Surrogate-model predictions

crystal	functional	remark	result
rhombohedral KSmS2(10-14)/tetragonal CuBSe2(101)	ML-predicted r²SCAN+rVV10	-	separation work 0.66 J/m2
trigonal NiTe2(0001)/cubic HfC(100)	ML-predicted r²SCAN+rVV10	-	separation work 0.96 J/m2
rhombohedral Ti8C5(01-15)/H-phase Ti2AlN(0001)	ML-predicted r²SCAN+rVV10	-	separation work 3.17 J/m2
P63/mmc Ta2GaC(0001) on Fd-3m LaPt2(111)	ML-predicted r²SCAN+rVV10	-	separation work 3.68 J/m2
tetragonal ZnSnP2(101)/orthorhombic MgGeN2(010)	ML-predicted r²SCAN+rVV10	-	separation work 1.12 J/m2
orthorhombic Cr3C2(001)/cubic SrTiO3(100)	ML-predicted r²SCAN+rVV10	this method failed a lab check: work of separation	separation work 3.11 J/m2
MAX-phase Ti2GaN(0001)/rhombohedral RbDyS2(10-14)	ML-predicted r²SCAN+rVV10	this method failed a lab check: work of separation	separation work 1.95 J/m2
hexagonal Sc5Si3(0001)/cubic Ir(111)	ML-predicted r²SCAN+rVV10	-	separation work 4.62 J/m2
cubic HoTl(100)/cubic ZnS(100)	ML-predicted r²SCAN+rVV10	this method failed a lab check: work of separation	separation work 2.68 J/m2
cubic LaNi2(100)/body-centered cubic Ra(110)	ML-predicted r²SCAN+rVV10	-	separation work 1.31 J/m2
Be(0001) on a LiF(001) (rock salt structure) substrate	ML-predicted r²SCAN+rVV10	this method failed a lab check: a work of adhesion's change between two substrates	ideal work of separation (W_sep) 0.33 J/m2
Pnma Pt3Ge2(101) on P63mc MgTe(10-10)	ML-predicted r²SCAN+rVV10	this method failed a lab check: work of separation	separation work 0.95 J/m2
monoclinic Pt3Si(10-1)/AlB2-type ThNi2(10-11)	ML-predicted r²SCAN+rVV10	-	separation work 3.97 J/m2
monoclinic Nb2Se(100)/orthorhombic HfSi(001)	ML-predicted r²SCAN+rVV10	-	separation work 2.01 J/m2
NaCl-type InTe(111)/cubic Ir(100)	ML-predicted r²SCAN+rVV10	-	separation work 2.87 J/m2
orthorhombic IrSi(101)/tetragonal BaNb4O6(100)	ML-predicted r²SCAN+rVV10	-	separation work 2.71 J/m2
Pm-3m TiIr3(110) on C2/m TiO(20-1)	ML-predicted r²SCAN+rVV10	-	separation work 4.07 J/m2
cubic TiN(100)/trigonal Ta2C(01-11)	ML-predicted r²SCAN+rVV10	-	separation work 2.78 J/m2
orthorhombic Ag3Sn(001)/rhombohedral BaGeF6(11-20)	ML-predicted r²SCAN+rVV10	this method failed a lab check: work of separation	separation work 0.34 J/m2
chalcopyrite CuAlTe2(110)/antiferroelectric PbZrO3(100)	ML-predicted r²SCAN+rVV10	-	separation work 0.88 J/m2
Fm-3m Cs2PbCl6(110) on I41/amd TiO2(101)	ML-predicted r²SCAN+rVV10	-	separation work 0.34 J/m2
hexagonal Mo2GaC(10-10)/trigonal La2O3(0001)	ML-predicted r²SCAN+rVV10	this method failed a lab check: work of separation	separation work 0.79 J/m2
rhombohedral NaLuS2(10-14)/cubic InSb(110)	ML-predicted r²SCAN+rVV10	-	separation work 0.3 J/m2
Fe(110) on a Mo-terminated SrMoO3(001) (cubic perovskite structure) substrate	ML-predicted r²SCAN+rVV10	this method has passed no lab check, and failed one on pairs that react	ideal work of separation (W_sep) 2.85 J/m2
tetragonal WSi2(001)/cubic CeO2(110)	ML-predicted r²SCAN+rVV10	this method failed a lab check: work of separation	separation work 1.82 J/m2
orthorhombic LaRh(010)/cubic CuBr(100)	ML-predicted r²SCAN+rVV10	this method failed a lab check: work of separation	separation work 1.7 J/m2
I4/mmm Pt2Si(100) on I4/mmm TiAl3(101)	ML-predicted r²SCAN+rVV10	-	separation work 3.6 J/m2
orthorhombic Cr3C2(001)/CuAu-I-type MnPt(001)	ML-predicted r²SCAN+rVV10	-	separation work 4.8 J/m2
hexagonal NiAs(10-10)/cubic ZnSe2(110)	ML-predicted r²SCAN+rVV10	this method failed a lab check: work of separation	separation work 1.02 J/m2
tetragonal MoSi2(001)/cubic AlP(111)B	ML-predicted r²SCAN+rVV10	this method failed a lab check: work of separation	separation work 1.55 J/m2
rhombohedral Bi3Se4(0001)/monoclinic NbSb2(10-1)	ML-predicted r²SCAN+rVV10	-	separation work 0.3 J/m2
Pnma Ru2Si(010) on Pm-3n Nb3Te(110)	ML-predicted r²SCAN+rVV10	-	separation work 5.01 J/m2